{"formula": "GeB₂O₅", "sg": "P1", "xc": "ML-r²SCAN", "phonon contribution to the Helmholtz free energy (T = 298 K) [meV per atom]": 91}
{"formula": "Cs₂Ba₃Cu₂Sb₂S₁₀", "sg": "P-1", "xc": "ML-r2SCAN+rVV10", "phonon contribution to the Helmholtz free energy (T = 298 K) [meV per atom]": -38}
{"formula": "K₃Na₂LiTeO₆", "sg": "Cc", "xc": "ML-r2SCAN+rVV10", "phonon contribution to the Helmholtz free energy (T = 298 K) [meV per atom]": 22}
{"formula": "KAg₃Ir₂O₆", "sg": "C2/m", "xc": "ML-r²SCAN", "phonon contribution to the Helmholtz free energy (T = 298 K) [meV per atom]": 12}